Estimated by a model fitted to DFT

compound; symmetry; system; functional; remark; result
zinc-blende ZnS; -; Li(Zn)-Ag(Zn) associate; ML-HSE06; -; binding energy of the complex (neutral pair from neutral constituents, positive means attraction) 0.55 eV
cubic indium oxide; -; Sn(In)-B(In) associate; estimated HSE06; -; binding energy of the complex ((B(In)-Sn(In))^{•} from B(In)^{×} + Sn(In)^{•}, positive means attraction) 0.07 eV
wurtzite beryllium oxide; P63mc; N(i)-C(Be) associate; ML-HSE06; shallow levels aren't counted; charge-state transition level (5−/3−) referenced to the VBM 8.46 eV
w-aluminum nitride; -; Ni(i)-Ni(i) associate; surrogate HSE06; shallow levels aren't counted; charge-state transition level (+/2+) under the CBM 3.62 eV
ordered Hf0.5Zr0.5O2; Pc; Mg(Zr)-Mg(Hf) associate, alloy with ordered site occupancy; estimated HSE06; -; binding energy of the complex ((Mg(Hf)-Mg(Zr))′′′′ from Mg(Hf)′′ + Mg(Zr)′′, positive means attraction) -0.52 eV
c-boron nitride; -; V(N)-F(N) associate; ML-HSE06; -; binding energy of the complex ((F(N)-V(N))^{•} from F(N)^{×} + V(N)^{•}, positive means attraction) 1.43 eV
monoclinic ZrO2; P21/c; Fe on Zr's site next to Sn on Zr's site; ML-estimated HSE06; -; binding energy of the complex (n-type limit, EF = Ec, positive means attraction) -0.49 eV
zinc-blende ZnSe; F-43m; Zn-vacancy-assisted migration of Zn-site Ge, q = 0; ML-HSE06; -; migration barrier 1.78 eV
zinc-blende indium phosphide; -; H(i)-Zr(In) associate; surrogate HSE06; -; binding energy of the complex (p-type limit, EF = Ev, positive means attraction) -0.23 eV
wurtzite zinc oxide; P63mc; Y(Zn)-Cu(Zn) associate; estimated HSE06; -; binding energy of the complex ((Cu(Zn)-Y(Zn))^{×} from Cu(Zn)^{×} + Y(Zn)^{•} + e⁻, positive means attraction) 0.41 eV
molybdenite (molybdenum disulfide); P63/mmc; Si(Mo)-Ge(Mo) associate; estimated HSE06; -; binding energy of the complex ((Ge(Mo)-Si(Mo))′′ from Ge(Mo)′ + Si(Mo)′, positive means attraction) 0.13 eV
anatase titanium dioxide; I41/amd; Sn(i) diffusion, q = +2; estimated r2SCAN; -; migration barrier 1.14 eV
cubic diamond (carbon); -; Fe(i)-Sn(C) associate; estimated HSE06; -; binding energy of the complex ((Sn(C)-Fe(i))′ from Sn(C)^{×} + Fe(i)′, positive means attraction) 1.16 eV
zinc-blende gallium phosphide; F-43m; Be(i) diffusion, q = +2; ML-estimated HSE06; -; migration barrier 0.82 eV
quartz (silica); P3221; Nb(Si)-B(Si) associate; surrogate HSE06; -; binding energy of the complex (neutral pair from neutral constituents, positive means attraction) 4.19 eV
zinc-blende ZnTe; -; In(Zn)-Ga(Zn) associate; surrogate HSE06; shallow levels aren't counted; charge-state transition level (0/2+) under the CBM 0.48 eV